Machine-learning estimates, not calculations

compound & symmetry & system & method & remark & result \\
\hline
germanium & - & substitutional boron paired with the germanium self-interstitial & ML-predicted HSE06 & shallow levels aren't counted & transition level ε(+/-) measured from the VBM 0.61 eV \\
anatase titanium(IV) oxide & - & nitrogen atom occupying an oxygen lattice site paired with a scandium atom occupying a titanium lattice site & surrogate HSE06 & shallow levels aren't counted & transition level ε(4+/2-) measured from the VBM 2.27 eV \\
hafnium(IV) oxide & Pca2_1 & aluminum atom occupying a hafnium lattice site paired with an indium atom occupying a hafnium lattice site & estimated HSE06 & shallow levels aren't counted & transition level ε(0/2-) measured from the VBM 1.44 eV \\
gallium monoarsenide & - & zinc atom occupying a gallium lattice site paired with a nitrogen interstitial & ML-predicted HSE06 & shallow levels aren't counted & transition level ε(0/-) measured from the VBM 0.75 eV \\
4H-carborundum & - & silicon-on-carbon antisite defect paired with a tellurium atom occupying a silicon lattice site & ML-predicted HSE06 & shallow levels aren't counted & transition level ε(+/0) measured from the VBM 2.29 eV \\
monoclinic ZrO2 & P21/c & Mg on Zr's site next to interstitial Cr & ML-estimated HSE06 & shallow levels aren't counted & transition level ε(-/2-) measured from the VBM 4.48 eV \\
zinc monoxide & - & hafnium atom occupying a zinc lattice site paired with a hydrogen interstitial & ML-predicted HSE06 & shallow levels aren't counted & transition level ε(3+/+) measured from the VBM 2.28 eV \\
cuprite (red copper oxide) & - & sodium atom occupying a copper lattice site paired with a hydrogen interstitial & ML-predicted HSE06 & shallow levels aren't counted & transition level ε(+/0) measured from the VBM 0.94 eV \\
elemental silicon & - & substitutional nitrogen paired with a sodium interstitial & ML-predicted HSE06 & shallow levels aren't counted & transition level ε(+/0) measured from the VBM 0.07 eV \\
cubic yttrium sesquioxide & Ia-3 & phosphorus atom occupying an oxygen lattice site paired with a chlorine interstitial & estimated HSE06 & shallow levels aren't counted & transition level ε(+/0) measured from the VBM 2.8 eV \\
gallium mononitride & - & cadmium atom occupying a gallium lattice site paired with a strontium atom occupying a gallium lattice site & ML-HSE06 & shallow levels aren't counted & transition level ε(+/0) measured from the VBM 0.16 eV \\
hafnium zirconate & Pc & germanium atom occupying a zirconium lattice site paired with a tantalum atom occupying a hafnium lattice site, an ordered alloy & ML-HSE06 & shallow levels aren't counted & transition level ε(-/2-) measured from the VBM 4.93 eV \\
hexagonal lanthanum sesquioxide & - & calcium atom occupying a lanthanum lattice site paired with a vanadium interstitial & ML-estimated HSE06 & shallow levels aren't counted & transition level ε(+/0) measured from the VBM 3.51 eV \\
α-quartz silicon(IV) oxide & - & arsenic atom occupying an oxygen lattice site paired with a nitrogen atom occupying an oxygen lattice site & surrogate HSE06 & shallow levels aren't counted & transition level ε(2+/+) measured from the VBM 1.68 eV \\
hafnon (hafnium(IV) silicate) & - & aluminum atom occupying a silicon lattice site paired with a barium atom occupying a hafnium lattice site & ML-estimated HSE06 & shallow levels aren't counted & transition level ε(2-/3-) measured from the VBM 2.12 eV \\
Si2N2O & Cmc21 & interstitial Fe next to interstitial Fe & surrogate HSE06 & shallow levels aren't counted & transition level ε(+/0) measured from the VBM 3.34 eV \\
bixbyite diindium trioxide & - & boron atom occupying an indium lattice site paired with a germanium atom occupying an indium lattice site & estimated HSE06 & shallow levels aren't counted & transition level ε(2+/+) measured from the VBM 0.58 eV \\
alpha-calcium difluoride & - & rhenium atom occupying a calcium lattice site paired with a strontium atom occupying a calcium lattice site & surrogate HSE06 & shallow levels aren't counted & transition level ε(3+/2+) measured from the VBM 2.67 eV \\
tetragonal rutile tin(IV) oxide & - & arsenic atom occupying an oxygen lattice site paired with a carbon interstitial & surrogate HSE06 & shallow levels aren't counted & transition level ε(7+/5+) measured from the VBM 0.33 eV \\
rutile germanium(IV) oxide & P4_2/mnm & arsenic atom occupying an oxygen lattice site paired with a copper interstitial & ML-HSE06 & shallow levels aren't counted & transition level ε(+/0) measured from the VBM 2.15 eV \\
InGaZnO4 & P2/m & Be on Ga's site next to F on O's site, an ordered alloy & ML-HSE06 & shallow levels aren't counted & transition level ε(+/0) measured from the VBM 0.27 eV \\
wurtzite AlN & P63mc & Se on N's site next to a vacancy of N & estimated HSE06 & shallow levels aren't counted & transition level ε(+/0) measured from the VBM 3.98 eV \\
beta-trisilicon tetranitride & - & lithium interstitial paired with a vanadium interstitial & ML-predicted HSE06 & shallow levels aren't counted & transition level ε(0/-) measured from the VBM 4.7 eV \\
cubic diamond (carbon) & - & substitutional magnesium paired with a lithium interstitial & ML-estimated HSE06 & shallow levels aren't counted & transition level ε(0/-) measured from the VBM 2.11 eV \\